Estimates, from a fitted model

For each compound: ML-estimated band gap energy [eV]; ML-estimated melting point [K]; ML-estimated formation enthalpy [eV/atom]
GaBi0.01P0.99: 2.20 1612 -0.50
As4Mn9Se15: 1.61 1115 -0.56
Bi2Se1.99Te1.01: 0.24 943 -0.25
KLaSiTe4: 1.81 1127 -1.04
RbYSe2 [R-3m]: 3.25 1712 -2.00
H15RhI0.04Br2.96N5: 2.72 515 -0.37
EuGeSe4Tl2: 1.64 1021 -0.88
RbHSe: 3.63 581 -0.81
NbAg3Se4: 2.05 1089 -0.45
In8Te12.36S2.64 [C2/c]: 1.09 919 -0.37
SbSc2Se3Te3Tl: 0.59 1173 -0.91
Sr2Sn0.85Ru0.15O4: 2.19 1975 -2.70
Sc1.6Al0.4O3 [Ia-3]: 6.14 2502 -3.86
Na2Ba2C3O9: 5.86 1135 -2.29
Cs2AgBiBr2.24I3.76: 2.05 808 -1.08
In0.97Al0.03Sb0.99P0.01: 0.26 806 -0.15